Surrogate-model predictions

Compound  Functional  Remark  Interface separation energy [J m⁻²]
Nb<sub>2</sub>Se<sub>3</sub>(10-1) deposited on GaAs(110)  ML-r2SCAN+rVV10  this method failed a lab check: work of separation  0.3
P63/mmc Dy(10-10) on P21/c NdSe2(100)  ML-r2SCAN+rVV10  this method failed a lab check: work of separation  1.8
Cmcm HfSi2(010) on Pm-3m TmAu(100)  ML-r2SCAN+rVV10  -  3.7
Ag<sub>2</sub>BaSnS<sub>4</sub>(010) deposited on MgAl<sub>2</sub>Se<sub>4</sub>(0001)  ML-r2SCAN+rVV10  -  0.2
P63/mmc Pt2B(10-10) on Fm-3m HfC(100)  ML-r2SCAN+rVV10  -  3.3
Ho(0001) deposited on VRh<sub>3</sub>(100)  ML-r2SCAN+rVV10  -  4.5
NbRh<sub>3</sub>(110) deposited on IrF<sub>3</sub>(01-12)  ML-r2SCAN+rVV10  this method failed a lab check: work of separation  2.4
LaMg<sub>3</sub>(100) deposited on SrTl(100)  ML-r2SCAN+rVV10  -  1.8
B(01-12) deposited on Ar(110)  ML-r2SCAN+rVV10  -  0.2
CaTi<sub>2</sub>O<sub>4</sub>(010) deposited on Nb<sub>2</sub>C(100)  ML-r2SCAN+rVV10  -  2.8
TiS<sub>2</sub>(0001) deposited on InP(110)  ML-r2SCAN+rVV10  -  0.4
NaRhO<sub>2</sub>(0001) deposited on tetragonal BaTiO<sub>3</sub>(110)  ML-r2SCAN+rVV10  -  0.9
ZnTe(110) deposited on CdSnP<sub>2</sub>(101)  ML-r2SCAN+rVV10  -  0.6
Fm-3m Cu(111) on Fm-3m LaS(100)  ML-r2SCAN+rVV10  -  1.7
LaMg<sub>2</sub>(111) deposited on BP(111)B  ML-r2SCAN+rVV10  this method failed a lab check: work of separation  3.2
Cu2ZnGeS4(001) (I-42m) covered by SrMoO4(001) (I41/a)  ML-r2SCAN+rVV10  -  0.6
P63/mmc Mg(0001) on Fm-3m Ar(111)  ML-r2SCAN+rVV10  this method failed a lab check: work of separation  0.1
Pm-3m YPt3(100) on P-62m TaN(11-20)  ML-r2SCAN+rVV10  -  2.7
Y<sub>2</sub>C<sub>3</sub>(100) deposited on PbClF(001)  ML-r2SCAN+rVV10  this method failed a lab check: work of separation  1.3
P63/mmc CuS(0001) on Fm-3m TaC(100)  ML-r2SCAN+rVV10  -  1.7
Be(10-11) deposited on Pt(111)  ML-r2SCAN+rVV10  -  5.1
Ta<sub>3</sub>Al<sub>2</sub>C(100) deposited on TaMoN(001)  ML-r2SCAN+rVV10  -  2.9
Im-3m W(100) on P42/mnm CoGa3(100)  ML-r2SCAN+rVV10  -  4.4
I4/mmm TiAl3(101) on P-3m1 CaI2(0001)  ML-r2SCAN+rVV10  this method failed a lab check: work of separation  0.3